These calculated values have been blurred a little, so none is exact

approximate HSE06 run on InGaZnO₄ (IGZO) (space group P2/m, monoclinic), pair made of substitutional Sn on the In site and substitutional W on the In site (Sn_In–W_In), ordered alloy structure (remark: Sn_In–W_In(+4) may not be converged; W_In(+3) may not be converged) finished: binding energy of the complex (Sn_In⁺¹ + W_In⁺³ → (Sn_In–W_In)⁺⁴, positive means attraction) = -1.12 eV
approximate HSE06 run on monoclinic hafnium oxide (space group P2₁/c, monoclinic), pair made of substitutional C on the O site and substitutional Ta on the Hf site (C_O–Ta_Hf) finished: binding energy of the complex (Fermi energy at mid-gap, positive means attraction) = 0.95 eV
approximate HSE06 run on theta-alumina (space group C2/m, monoclinic), pair made of substitutional Ga on the Al site and substitutional N on the O site (Ga_Al–N_O) finished: binding energy of the complex (Ga_Al⁰ + N_O⁺³ → (Ga_Al–N_O)⁺³, positive means attraction) = -0.71 eV
approximate HSE06 run on monoclinic ZrO2 (space group P21/c), Mg on Zr's site next to N on O's site finished: binding energy of the complex (Mg_Zr⁻² + N_O⁻¹ → (Mg_Zr–N_O)⁻³, positive means attraction) = -0.71 eV
approximate HSE06 run on MgO (magnesium oxide), pair made of substitutional B on the Mg site and substitutional Ga on the Mg site (B_Mg–Ga_Mg) finished: binding energy of the complex (Fermi energy at mid-gap, positive means attraction) = 0.29 eV
approximate HSE06 run on 4H-SiC (space group P63mc), vacancy of Si next to interstitial F (remark: v_Si–F_i can rearrange into a lower defect; v_Si can rearrange into a lower defect) finished: binding energy of the complex (Vac_Si⁰ + Fᵢ⁻¹ → (Vac_Si–Fᵢ)⁻¹, positive means attraction) = 3.13 eV
approximate HSE06 run on ordered Hf₀.₅Zr₀.₅O₂ (space group Pc, monoclinic), pair made of substitutional Al on the Hf site and substitutional C on the O site (Al_Hf–C_O), ordered alloy structure (remark: the host may rearrange around C_O(+4)) finished: binding energy of the complex (Al_Hf⁻¹ + C_O⁺⁴ → (Al_Hf–C_O)⁺³, positive means attraction) = 2.72 eV
approximate HSE06 run on C (space group Fd-3m), Al on C's site next to Al on C's site finished: binding energy of the complex (Al_C⁰ + Al_C⁺¹ → (Al_C–Al_C)⁺¹, positive means attraction) = 3.31 eV
approximate HSE06 run on GaAs (gallium arsenide), pair made of substitutional B on the Ga site and substitutional Cu on the Ga site (B_Ga–Cu_Ga) finished: binding energy of the complex (B_Ga⁰ + Cu_Ga⁰ → (B_Ga–Cu_Ga)⁰, positive means attraction) = 0.13 eV
approximate HSE06 run on CdTe (cadmium telluride), pair made of substitutional Cl on the Te site and a Cd vacancy defect (Cl_Te–Vac_Cd) finished: binding energy of the complex (Fermi energy at the conduction band edge, positive means attraction) = 0.79 eV
approximate HSE06 run on wurtzite GaN (space group P63mc), F on N's site next to Mg on Ga's site finished: binding energy of the complex (neutral pair from neutral constituents, positive means attraction) = 3.77 eV
approximate HSE06 run on bixbyite indium oxide (space group Ia-3, cubic), pair made of substitutional Ga on the In site and a native O interstitial (Ga_In–Oᵢ) finished: binding energy of the complex (Ga_In⁰ + Oᵢ⁺¹ → (Ga_In–Oᵢ)⁺¹, positive means attraction) = 0.68 eV
approximate HSE06 run on cubic yttrium oxide, pair made of substitutional F on the O site and an Y vacancy defect (F_O–Vac_Y) (remark: the host may rearrange around F_O–v_Y(+1)) finished: binding energy of the complex (F_O⁺¹ + Vac_Y⁰ → (F_O–Vac_Y)⁺¹, positive means attraction) = 1.2 eV
approximate HSE06 run on zircon-type ZrSiO₄, pair made of substitutional La on the Zr site and an O vacancy defect (La_Zr–Vac_O) finished: binding energy of the complex (Fermi energy at the valence band edge, positive means attraction) = 0.7 eV
approximate HSE06 run on BN (boron nitride) (space group F-43m, cubic), pair made of substitutional Si on the B site and substitutional Si on the B site (Si_B–Si_B) finished: binding energy of the complex (Si_B⁰ + Si_B⁺¹ → (Si_B–Si_B)⁺¹, positive means attraction) = 0.85 eV
approximate HSE06 run on rhombohedral LaAlO3 (space group R-3c), Ca on La's site next to a vacancy of La (remark: the host may rearrange around Ca_La–v_La(0)) finished: binding energy of the complex (neutral pair from neutral constituents, positive means attraction) = 1.08 eV
approximate HSE06 run on wurtzite AlN (space group P63mc), vacancy of N next to interstitial H finished: binding energy of the complex (Vac_N⁺¹ + Hᵢ⁻¹ → (Vac_N–Hᵢ)⁰, positive means attraction) = 1.47 eV
approximate HSE06 run on diamond cubic Si (space group Fd-3m), As on Si's site next to N on Si's site finished: binding energy of the complex (As_Si⁺¹ + N_Si⁻¹ → (As_Si–N_Si)⁰, positive means attraction) = 1.21 eV
approximate HSE06 run on beta-gallium oxide, pair made of substitutional Ti on the Ga site and a native O interstitial (Ti_Ga–Oᵢ) finished: binding energy of the complex (Ti_Ga⁺¹ + Oᵢ⁺¹ → (Ti_Ga–Oᵢ)⁺², positive means attraction) = -0.24 eV
approximate HSE06 run on GaSb (gallium antimonide), pair made of substitutional Si on the Sb site and a Ga vacancy defect (Si_Sb–Vac_Ga) (remark: Si_Sb–v_Ga can rearrange into a lower defect) finished: binding energy of the complex (Si_Sb⁻¹ + Vac_Ga⁻¹ → (Si_Sb–Vac_Ga)⁻², positive means attraction) = -0.23 eV
approximate HSE06 run on β-Si3N4 (space group P63/m), C on N's site next to Mg on Si's site (remark: C_N–Mg_Si can rearrange into a lower defect) finished: binding energy of the complex (neutral pair from neutral constituents, positive means attraction) = 2.21 eV
approximate HSE06 run on sphalerite (zinc sulfide), pair made of substitutional Ag on the Zn site and substitutional Na on the Zn site (Ag_Zn–Na_Zn) finished: binding energy of the complex (neutral pair from neutral constituents, positive means attraction) = 1.03 eV
approximate HSE06 run on 2H-MoS2 (space group P63/mmc), vacancy of Mo next to a vacancy of Mo (remark: v_Mo–v_Mo(-1) can rearrange into a lower defect; v_Mo–v_Mo can rearrange into a lower defect; the host may rearrange around v_Mo–v_Mo(-1)) finished: binding energy of the complex (Vac_Mo⁻¹ + Vac_Mo⁰ → (Vac_Mo–Vac_Mo)⁻¹, positive means attraction) = 2.95 eV
approximate HSE06 run on zinc-blende InP (space group F-43m), Cd on In's site next to a vacancy of P finished: binding energy of the complex (neutral pair from neutral constituents, positive means attraction) = 2.2 eV
approximate HSE06 run on rutile germanium dioxide (space group P4₂/mnm, tetragonal), pair made of a H interstitial defect and a H interstitial defect (Hᵢ–Hᵢ) finished: binding energy of the complex (Fermi energy at the valence band edge, positive means attraction) = -0.19 eV
approximate HSE06 run on α-quartz SiO2 (space group P3221), P on Si's site next to a vacancy of O (remark: P_Si–v_O(+3) may not be converged) finished: binding energy of the complex (P_Si⁺¹ + Vac_O⁺² → (P_Si–Vac_O)⁺³, positive means attraction) = -1.9 eV
approximate HSE06 run on GaP (gallium phosphide), pair made of substitutional O on the P site and a H interstitial defect (O_P–Hᵢ) finished: binding energy of the complex (neutral pair from neutral constituents, positive means attraction) = 2.52 eV
approximate HSE06 run on anatase TiO2 (space group I41/amd), N on O's site next to a vacancy of O (remark: N_O–v_O(+7) may not be converged; a level of N_O–v_O may be missing) finished: binding energy of the complex (Fermi energy at mid-gap, positive means attraction) = -0.82 eV